crystal, space group, system, functional, remark, result
orthorhombic KCuZrF7, Cmcm, -, ML-GW (G₀W₀@r²SCAN), -, estimated band gap 5.30 eV
triclinic AlGeTaO6, P-1, -, ML-r²SCAN+rVV10, -, estimated band gap 3.56 eV
melt-quenched amorphous Al0.5Sc0.26Si0.24O1.62, -, -, ML-HSE06, a learned potential made the glass, estimated gap with tail states 5.50 eV
monoclinic MgIn (0 0 1) surface, Cc, -, ML-r²SCAN+rVV10, -, work function 3.96 eV
melt-quenched amorphous boron silicon zirconium oxynitride (B0.46Si0.3Zr0.24O0.76N0.674), -, -, ML-r²SCAN+rVV10, a learned potential made the glass, density 3.24 g/cm³
tetragonal CuFe2SnSe4, I-42m, -, ML-r²SCAN, -, hole mass 1.93 m_e
crystalline ZrInC2 on top of a-HfSiO4, -, -, ML-r²SCAN, a learned potential made the glass, unrelaxed work of separation 1.46 J/m²
tetragonal In (indium), I4/mmm, gold dissolved at low concentration, ML-r²SCAN, -, heat of solution from its element 0.04 eV